These calculated values have been blurred a little, so none is exact.

The table lists the approximate HSE06 binding energy for neutral pair from neutral constituents (positive = bound) for Hf on La's site next to N on O's site in hexagonal La2O3 (P-3m1) (remark: a level of Hf_La(0) may be missing) as 2.8 eV.
Approximate HSE06 predicts the binding energy for neutral pair from neutral constituents (positive = bound) for nitrogen substituting for oxygen neighboring calcium substituting for gallium in beta-gallium oxide (C2/m) to be about 0.27 eV.
For the binding energy for neutral pair from neutral constituents (positive = bound) for a silicon monovacancy neighboring antisite oxygen on the nitrogen sublattice in sinoite (disilicon dinitride oxide) (remark: O_N–v_Si can rearrange into a lower defect; v_Si can rearrange into a lower defect), the approximate HSE06 value is 5.7 eV.
The approximate HSE06 value of the binding energy for neutral pair from neutral constituents (positive = bound) for an oxygen monovacancy neighboring fluorine substituting for oxygen in alpha-alumina is about 1.74 eV.
We consider a lithium interstitial defect neighboring indium substituting for hafnium in m-hafnium oxide, for which the approximate HSE06 binding energy for neutral pair from neutral constituents (positive = bound) is about 4.56 eV.
Estimated binding energy for neutral pair from neutral constituents (positive = bound) for P on S's site next to P on S's site in 2H-MoS2 (P63/mmc) (remark: P_S–P_S(0) has its parts in two layers) (approximate HSE06): 0.9 eV.
Result for a fluorine interstitial defect neighboring cadmium substituting for gallium in wurtzite gallium nitride (remark: Cd_Ga–F_i can rearrange into a lower defect; F_i can rearrange into a lower defect), approximate HSE06 level, binding energy for neutral pair from neutral constituents (positive = bound): 1.55 eV.
Approximate HSE06 predicts the binding energy for neutral pair from neutral constituents (positive = bound) for a carbon monovacancy neighboring phosphorus substituting for carbon in 4H-silicon carbide to be about 2.16 eV.
We consider Al on Si's site next to N on O's site in HfSiO4 (I41/amd), for which the approximate HSE06 binding energy for neutral pair from neutral constituents (positive = bound) is 1.1 eV.
When an oxygen monovacancy neighboring niobium substituting for titanium in antiferrodistortive strontium titanate (remark: sensitive to the host's soft mode; the perfect host can distort, which the reference lacks) is treated with approximate HSE06, the binding energy for neutral pair from neutral constituents (positive = bound) is -0.75 eV.
